Rough figures, taken from calculations and perturbed at random

3C-SiC in F-43m, He interstitial migration, neutral charge state by approximate HSE06 hybrid DFT => migration barrier (in all three dimensions) 1.68 eV
Al2O3 in R-3c, Hf migration by the interstitial mechanism, corundum, charge +4 by approximate HSE06 hybrid DFT (remark: 1 of the search's elastic bands or relaxations gave no result, which could hide a lower path) => migration barrier (in all three dimensions) 3.57 eV